Surrogate-model predictions

Al2O3 (space group R-3c), +1 state of Sb_int, corundum by ML-predicted HSE06 => migration barrier 2.18 eV
alpha-SnO (space group P4/nmm), Sc-on-Sn substitution as a nearest neighbour of a single Li atom replacing Sn by ML-HSE06 => binding energy associated with Li_Sn(-1) + Sc_Sn(+1) → Li_Sn–Sc_Sn(0) 0.36 eV
ZnS (space group F-43m), F_S + V_S complex, q = +1, zinc-blende by ML-estimated r2SCAN => migration barrier 2.4 eV
h-BN (space group P63/mmc), W_B-Li_i pair by ML-HSE06 => binding energy at E_F = the conduction band's bottom 2.09 eV
rutile SnO2, Te_O substitutional defect as a nearest neighbour of the Mg-on-Sn substitution by ML-predicted HSE06 => pair binding energy for a Fermi level at the valence band's top 3.98 eV
diamond-cubic Ge, substitutional Zn on the Ge site as a nearest neighbour of substitutional Si on the Ge site by ML-predicted HSE06 => binding energy (positive if they attract) (between neutral defects) -0.05 eV
wurtzite BeO, Cu on Be's site next to O on Be's site by surrogate HSE06 => binding energy when E_F lies at the valence band's top -0.44 eV
α-quartz SiO2 (space group P3221), Ga_Si-Cr_i pair by ML-HSE06 (remark: shallow levels aren't counted) => (0/-1) level measured from the valence band maximum 5.91 eV
anatase TiO2, Zn_Ti with a neighbouring V_Ti [-4] by surrogate r2SCAN => migration barrier 2.2 eV
wurtzite AlN, nearest-neighbor pair of lithium on the aluminum site and substitutional arsenic on the nitrogen sublattice by ML-estimated HSE06 => neutral binding energy 2.94 eV
4H-CSi, complex formed by Ga incorporated on the C sublattice and vanadium incorporated on the C sublattice by surrogate HSE06 => complex binding energy (neutral pair from neutral constituents, isolated defects minus complex) 1.56 eV
zinc-blende GaP, nearest-neighbour pair of the Mo-on-Ga substitution and a single Zn atom replacing Ga by ML-HSE06 => binding energy of the complex formed via Mo_Ga(-1) + Zn_Ga(-1) → Mo_Ga–Zn_Ga(-2) -0.28 eV
zinc-blende ZnSe, Cu_Zn-S_Se complex by ML-estimated HSE06 => equilibrium binding energy at the conduction band's bottom 0.16 eV
monoclinic ZrO2, W-on-Zr substitution and Lu on the Zr sublattice side by side by ML-HSE06 => binding energy of the -1 complex 0.1 eV
zinc-blende GaAs (space group F-43m), Ti_Ga substitutional defect and the Be-on-Ga substitution on neighbouring sites by estimated HSE06 (remark: shallow levels aren't counted) => position of the 0/-1 level above the VBM 0.94 eV
HfO2 (space group Pca21), first-neighbour pair formed by one Cd atom in place of a host Hf atom and Na substituting for Hf by ML-HSE06 => pair binding energy (Cd_Hf(-2) + Na_Hf(-1) → Cd_Hf–Na_Hf(-3)) 0.34 eV